Estimated by a model fitted to DFT

Calculations on a ZrRh₃(100)/BaTe₃(001) junction with ML-r2SCAN+rVV10 (remark: this method failed a lab check: work of separation) yield a work of separation of 2.76 J/m².
With ML-r2SCAN+rVV10, we obtain for a MoSi₂(001)/Cu₃Sn(100) junction a work of separation of 2.32 J/m².
With ML-r2SCAN+rVV10, we obtain for Fd-3m SrPd2(100) on Fm-3m SrSe(100) (remark: this method failed a lab check: work of separation) a work of separation of 0.97 J/m².
With ML-r2SCAN+rVV10, we obtain for a K(110)/Ca₃SiO(001) junction (remark: this method failed a lab check: work of separation) a work of separation of 0.36 J/m².
Calculations on a Cs₂Se₃(110)/Ge(100) junction with ML-r2SCAN+rVV10 yield a work of separation of 0.69 J/m².
With ML-r2SCAN+rVV10, we obtain for an AlSb(110)/KI(110) junction a work of separation of 0.23 J/m².
With ML-r2SCAN+rVV10, we obtain for a GdGaO₃(100)/cubic GaN(110) junction a work of separation of 2.05 J/m².
With ML-r2SCAN+rVV10, we obtain for a Ta₄AlC₃(0001)/ZrMo₂(110) junction a work of separation of 4.5 J/m².